Surrogate-model predictions

At the surrogate r2SCAN+rVV10 level, an orthorhombic Ru2Si(010)/tetragonal Nb3B2(110) junction shows a work of separation of 5.1 J/m^2.
According to surrogate r2SCAN+rVV10, a hexagonal AlB2(10-11)/hexagonal Zr(0001) junction has a work of separation of 4.2 J/m^2.
At the surrogate r2SCAN+rVV10 level, an orthorhombic CaAg(010)/hexagonal LaGa2(10-11) junction shows a work of separation of 1.5 J/m^2.
At the surrogate r2SCAN+rVV10 level, a tetragonal InGaSb2(100) [zincblende (110)]/rhombohedral RbNdS2(10-14) junction shows a work of separation of 0.4 J/m^2.